ML estimates for possibly hypothetical materials (not calculations).

Bi3Tc on amorphous SiO2; ML-r2SCAN (remark: a learned potential made the glass; this method failed a lab check); effective workfunction Φ_eff: 4.00 eV
P-3m1 SrZn2As2(10-11) on P2/c ScNbO4(110), fit 2; ML-r2SCAN+rVV10 (remark: this method failed a lab check); work per unit area to separate the interface into two free surfaces: 0.67 J/m²
amorphous In25Ge14Se54Te7; ML-r2SCAN with HSE06's shift (remark: a learned potential made the glass; this method failed a lab check); estimated Tauc gap: 1.25 eV
Ti3V on amorphous HfO2; ML-r2SCAN (remark: a learned potential made the glass; this method failed a lab check); effective workfunction Φ_eff: 3.60 eV
CuHf6Mo (I4/mmm, No. 139); ML-r2SCAN; estimated energy gap: 0.00 eV
amorphous 42SiO2-31HfO2-27GeO2 (mol%); ML-r2SCAN+rVV10 (remark: a learned potential made the glass); mass density (ρ): 4.58 g cm⁻³
InNa3Zn8 (Imm2, No. 44); ML-r2SCAN; Drude plasma frequency: 4.96 eV
monolayer GaTe on Ta(111); ML-r2SCAN+rVV10 with HSE06 band edges (remark: this method failed a lab check); n-type Schottky barrier: 1.22 eV